Estimated by a model fitted to DFT

[ML-predicted HSE06] baddeleyite (ZrO2), P substituting for Zr next to a single Si atom replacing Zr (remark: shallow levels aren't counted): position of the +1/-1 level above the VBM = 4.16 eV
[ML-predicted HSE06] romarchite (SnO), interstitial Fe beside a C_i interstitial (remark: shallow levels aren't counted): thermodynamic charge transition level (+2/+1) from the valence band = 0.53 eV
[surrogate HSE06] θ-Al2O3 (C2/m), Hf on Al's site next to Ta on Al's site (remark: shallow levels aren't counted): transition level above valence band (+2/+1) = 4.13 eV
[ML-estimated HSE06] wurtzite AlN, nearest-neighbor pair of a Li atom occupying an Al site and an I atom occupying a N site (remark: shallow levels aren't counted): ε(+1/0) − E_V = 1.09 eV
[surrogate HSE06] 2H-WSe2, Na-on-W substitution and a single F interstitial side by side (remark: shallow levels aren't counted): ε(-2/-3) above the valence band maximum = 1.3 eV
[ML-HSE06] zircon (ZrSiO4), nearest-neighbour pair of C occupying one O site and F at an interstitial site (remark: shallow levels aren't counted): transition level above valence band (0/-1) = 3.79 eV
[estimated HSE06] h-BN (P63/mmc), interstitial F directly beside the O interstitial (remark: shallow levels aren't counted): transition level for 0/-1 relative to the VBM = 1.87 eV
[ML-predicted HSE06] wurtzite GaN, Cl interstitial beside Sr on the Ga site (remark: shallow levels aren't counted): ε(0/-1) − E_V = 2.8 eV